We used a machine-learned model to estimate what the named method would give for every value below; these are not calculations or measurements. Some random noise has been added.

At the estimated HSE06 level, the association energy (energy released on pairing, with all species neutral) for vanadium occupying one N site as a nearest neighbour of a single Sb atom replacing O in orthorhombic Si2N2O is 0.5 eV.
Note that the estimated HSE06 neutral binding energy (referenced to the two isolated neutral defects, positive if pairing is favoured) for the first-neighbour pair formed by one Ta atom in an interstitial position and a single Al interstitial in SiGe is 1.25 eV.
For the segregation energy per dopant atom for one Nb atom in an interstitial position where Rh2Si (Co2Si type) meets Si(110) (remark: an idealized interface), the estimated r2SCAN value is about -2.1 eV.
At the estimated HSE06 level, the interstitial trapping energy for an extra Zr atom between lattice sites bound to a vacancy decorated with one Ga on adjacent substitutional sites in Si (remark: all defects neutral) is 2.91 eV.
At the estimated HSE06 level, the pairwise binding energy for Br on the As sublattice directly beside an extra Pt atom between lattice sites in zinc-blende GaAs (remark: all defects neutral) is about 0.82 eV.
The estimated r2SCAN+rVV10 number for the work of adhesion (energy per area to part the interface into relaxed surfaces, leaving the impurity where the energy is lower) of an overlayer of Ag(001) on SrO(001) (rock salt structure) with H at a coverage of 0.88 ML at the buried interface (remark: this method failed a lab check: a work of adhesion's change between two substrates) is 1.2 J/m².
Within estimated HSE06, the interstitial trapping energy (energy before capture minus energy after, neutral charge states throughout) for the Mn_i defect trapped by a vacant site bordered by three S in substitutional positions in Si comes to about 1.05 eV.
Here the defect-pair binding energy (all species neutral, positive for attraction) for Ge (Fd-3m) with substitutional P sitting right next to an interstitial Zn atom is given by estimated HSE06 as about 0.4 eV.
Estimated r2SCAN | O at an interstitial site in the interfacial region of Mg2La/Si(111) (remark: an idealized interface) | minimum segregation energy (interface minus semiconductor interior, at the most favourable site) | -2.3 eV
Within the estimated HSE06 approximation, the pair binding strength (energy by which the neutral pair lies below its separate neutral constituents) for the Ga_Si substitutional defect paired with the Pt interstitial at nearest-neighbour distance in SiGe, ordered as zinc blende (the real alloy is random) takes the value about 1.2 eV.
The neutral-state binding energy for the nearest-neighbour pair of one Nb atom in an interstitial position and an interstitial Li atom in crystalline InGaZnO4, with Ga and Zn ordered in rows, according to estimated HSE06, is about 0.5 eV.
Evaluating the interface segregation energy (referenced to the dopant inside the semiconductor, negative if the best interface site attracts it) for one Zn atom in place of a host Si atom at the plane of contact between Be and Si(110) (remark: an idealized interface) with estimated r2SCAN gives about -1.94 eV.
Next is one Mn atom in an interstitial position and a single H interstitial in adjacent positions in the SiGe, ordered as zinc blende (the real alloy is random) lattice, where estimated HSE06 puts the neutral-state binding energy at 1.5 eV.
Note on an overlayer of Ag(001) on PdCoO2(01-12) (delafossite structure) with F impurities at 8.1e14 cm⁻² at the buried interface (remark: not checked against measurements): impurity-modified work of separation with estimated r2SCAN is 1.2 J/m2.
Next is Ge substituting for Si at the interface between Y and Si(110) (remark: an idealized interface), where estimated r2SCAN puts the best-site segregation energy at about -0.32 eV.
The relaxed separation energy per unit area for the Sn(100)/tugarinovite-type MoO2(010) stack with 8.4 Mn atoms per square nanometre between the layers (remark: not checked against measurements), according to estimated r2SCAN, is 0.69 J/m².
